A fitted model's guesses (not simulated directly)

When the In0.25Al0.1875Ga0.5625As/AlAs1−xSbx (x = 0.125) interface on a (001) GaAs substrate is calculated with ML-HSE06 + SOC (remark: this method failed a lab check), the electron barrier from the first layer into the second is 0.08 eV.

When ScZrAg4 [F-43m] is calculated with ML-DFT (r2SCAN), the plasma frequency is 3.68 eV.

We ran ML-DFT (r2SCAN) on the neutral point defect V_Te in monoclinic Sc3GeTe2 [C2/m] (Te-rich) and found that its formation energy is 3.78 eV.

When cubic Hg3S2Cl2(100) deposited on hexagonal WSe2(0001) is calculated with ML-r²SCAN+rVV10 with HSE06 band edges, the valence offset (film less substrate) is -1.90 eV.